Surrogate-model predictions

film of HoTe(100) on Sr(101̄0) by ML-predicted r²SCAN+rVV10 → work of separation 0.92 J/m²
film of Ta₅B₆(010) on PrCd(110) by ML-predicted r²SCAN+rVV10 → work of separation 3.22 J/m²
film of HfN(100) on NbGa₃(101) by ML-predicted r²SCAN+rVV10 → work of separation 2.23 J/m²
film of YMg(100) on Rh(111) by ML-predicted r²SCAN+rVV10 → work of separation 4.13 J/m²
film of Ti₃O(0001) on MgPd(111) by ML-predicted r²SCAN+rVV10 → work of separation 3.66 J/m²
film of Fe₃O₄(110) on orthorhombic perovskite BaTiO₃(010) by ML-predicted r²SCAN+rVV10 (remark: this method failed a lab check: work of separation) → work of separation 2.38 J/m²
Fe(110)/thortveitite-structured Y₂Si₂O₇(110) interface by ML-predicted r²SCAN+rVV10 (remark: this method failed a lab check: a work of adhesion's change between two substrates) → work of separation 1.29 J/m²
film of MnO₂(100) on Ca₄Al₆O₁₃(100) by ML-predicted r²SCAN+rVV10 → work of separation 1.1 J/m²
P63/mmc Ru(10-10) on Pa-3 FeS2(100) by ML-predicted r²SCAN+rVV10 (remark: this method failed a lab check: work of separation) → work of separation 2.7 J/m²
F-43m AlAs(110) on Pnma LaGaO3(001) by ML-predicted r²SCAN+rVV10 → work of separation 2 J/m²
Cr(110)/fluorite-structured CeO₂(111) interface by ML-predicted r²SCAN+rVV10 (remark: this method failed a lab check: a work of adhesion's change between two substrates) → work of separation 2.81 J/m²
film of Bi₃Se₄(0001) on MnTe(0001) by ML-predicted r²SCAN+rVV10 (remark: this method failed a lab check: work of separation) → work of separation 0.41 J/m²
film of HfSi(001) on ThS₂(001) by ML-predicted r²SCAN+rVV10 (remark: this method failed a lab check: work of separation) → work of separation 1.33 J/m²
I4/mcm Ta2Si(112) on P63/mmc Pm(0001) by ML-predicted r²SCAN+rVV10 → work of separation 3.13 J/m²
film of BaHBr(001) on BaSnO₃(100) by ML-predicted r²SCAN+rVV10 → work of separation 0.51 J/m²
film of trigonal SiO₂(101̄0) on ZrSe₃(001) by ML-predicted r²SCAN+rVV10 → work of separation 0.46 J/m²
Cd(0001)/rock salt-structured BaO(110) interface by ML-predicted r²SCAN+rVV10 (remark: this method failed a lab check: a work of adhesion's change between two substrates) → work of separation 0.88 J/m²
film of PtGe₂(010) on Ta(110) by ML-predicted r²SCAN+rVV10 → work of separation 3.52 J/m²
Na(110)/fluorite-structured ThO₂(111) interface by ML-predicted r²SCAN+rVV10 (remark: this method failed a lab check: a work of adhesion's change between two substrates) → work of separation 0.37 J/m²
P4/mbm V3B2(110) on P21/c As2S3(010) by ML-predicted r²SCAN+rVV10 (remark: this method failed a lab check: work of separation) → work of separation 3.86 J/m²
film of MgPd(110) on Ti₅Se₄(110) by ML-predicted r²SCAN+rVV10 → work of separation 1.25 J/m²
film of HoTe(100) on Re(101̄1) by ML-predicted r²SCAN+rVV10 → work of separation 2.47 J/m²
Cmcm ScGe2(010) on P4/nmm BiOCl(001) by ML-predicted r²SCAN+rVV10 (remark: this method failed a lab check: work of separation) → work of separation 1.08 J/m²
film of BaMoO₄(001) on Cu₂HgGeS₄(001) by ML-predicted r²SCAN+rVV10 → work of separation 0.55 J/m²
film of YSe(100) on SrGa₄O₇(110) by ML-predicted r²SCAN+rVV10 (remark: this method failed a lab check: work of separation) → work of separation 1.63 J/m²
film of LaRh(010) on Sc₂C(0001) by ML-predicted r²SCAN+rVV10 → work of separation 1.96 J/m²
film of Mo(111) on Fe(111) by ML-predicted r²SCAN+rVV10 → work of separation 4.45 J/m²
film of Se(101̄0) on Sb₂Te₃(0001) by ML-predicted r²SCAN+rVV10 → work of separation 0.25 J/m²
film of monoclinic BiVO₄(010) on RbCl(100) by ML-predicted r²SCAN+rVV10 → work of separation 0.32 J/m²
film of MgGeN₂(010) on LaGaO₃(100) by ML-predicted r²SCAN+rVV10 → work of separation 1.73 J/m²
film of ScSe(100) on ScF₃(110) by ML-predicted r²SCAN+rVV10 (remark: this method failed a lab check: work of separation) → work of separation 0.76 J/m²
film of YIr₂(110) on ZnSiN₂(010) by ML-predicted r²SCAN+rVV10 (remark: this method failed a lab check: work of separation) → work of separation 2.4 J/m²